Predictions of a model fitted to DFT for materials that may not exist (not calculations):

At the ML-r2SCAN level, a-SiO2/(Gd,Cs)O_x/a-HfO2 (interlayer with Gd:Cs = 50:50 and 3.6×10¹⁴ cations cm⁻²) (remark: a learned potential made the glass; this method failed a lab check; the HfO2 is largely crystalline) shows a V_t shift of -1.184 V.
At the ML-r2SCAN level, amorphous SiO2/HfO2 with an oxide layer of 75% Nb and 25% Be (remark: a learned potential made the glass; this method failed a lab check; the HfO2 is largely crystalline) shows a V_t shift of -0.119 V.
At the ML-r2SCAN level, a-SiO2/(Ag,Pa)O_x/a-HfO2 (interlayer with Ag:Pa = 50:50 and 3.6×10¹⁴ cations cm⁻²) (remark: a learned potential made the glass; this method failed a lab check; the HfO2 is largely crystalline) shows a V_t shift of -0.594 V.
At the ML-r2SCAN level, a-SiO2/a-HfO2 (oxide layer: 75% Ti + 25% La) (remark: a learned potential made the glass; this method failed a lab check; the HfO2 is largely crystalline) shows a V_t shift of -0.219 V.
At the ML-r2SCAN level, amorphous SiO2/HfO2 with an oxide layer of 75% Th and 25% Rb (remark: a learned potential made the glass; this method failed a lab check; the HfO2 is largely crystalline) shows a V_t shift of -0.840 V.
According to ML-r2SCAN, a-SiO2/a-HfO2 (oxide layer: 50% B + 50% Eu) (remark: a learned potential made the glass; this method failed a lab check; the HfO2 is largely crystalline) has a V_t shift of -0.340 V.
At the ML-r2SCAN level, amorphous SiO2/HfO2 with an oxide layer of 75% Tb and 25% Pr (remark: a learned potential made the glass; this method failed a lab check; the HfO2 is largely crystalline) shows a V_t shift of -0.470 V.
At the ML-r2SCAN level, a-SiO2/a-HfO2 (oxide layer: 75% Dy + 25% B) (remark: a learned potential made the glass; this method failed a lab check; the HfO2 is largely crystalline) shows a V_t shift of -0.310 V.
At the ML-r2SCAN level, amorphous SiO2/HfO2 with an oxide layer of Tm (remark: a learned potential made the glass; this method failed a lab check; the HfO2 is largely crystalline) shows a V_t shift of -0.244 V.
At the ML-r2SCAN level, the a-SiO2/a-HfO2 interface with BiO_x interlayer (Bi dose 10.9×10¹⁴ cm⁻²) (remark: a learned potential made the glass; this method failed a lab check; the HfO2 is largely crystalline) shows a V_t shift of -0.719 V.
At the ML-r2SCAN level, a-SiO2/a-HfO2 (oxide layer: 75% W + 25% Sc) (remark: a learned potential made the glass; this method failed a lab check; the HfO2 is largely crystalline) shows a V_t shift of -0.156 V.
According to ML-r2SCAN, a-SiO2/a-HfO2 (oxide layer: 75% W + 25% Ba) (remark: a learned potential made the glass; this method failed a lab check; the HfO2 is largely crystalline) has a V_t shift of -0.631 V.